# Values estimated by a neural network for materials that may not exist (not calculations)

When Ba$_{3}$CuSiIrO$_{9}$ in P6$_{3}$mc, no. 186 is calculated with ML-DFT-r2SCAN, the volume dependence of the magnetic moment, ∂ln m/∂ln V is 0.20.